Compound  Functional  Remark  low-frequency dielectric constant
amorphous Si93Pd7 oxide  ML-r2SCAN meta-GGA  a learned potential made the glass  4.0